Properties predicted by machine learning for real and hypothetical materials (not simulated directly):

Crystal, Functional, Remark, Predicted Tauc bandgap Eg [eV]
(SiO2)0.667(Al2O3)0.2(Ta2O5)0.133 glass, ML-r2SCAN with HSE06's shift, a learned potential made the glass; this method failed a lab check, 5.2
(SiO2)0.788(B2O3)0.121(Li2O)0.048(Al2O3)0.042 glass, ML-r2SCAN with HSE06's shift, a learned potential made the glass; this method failed a lab check, 7.6
amorphous Si37Al36N27 oxynitride with 50% N, ML-r2SCAN with HSE06's shift, a learned potential made the glass; this method failed a lab check, 4.6
(HfO2)0.65(SnO2)0.35 glass, ML-r2SCAN with HSE06's shift, a learned potential made the glass; this method failed a lab check, 4.1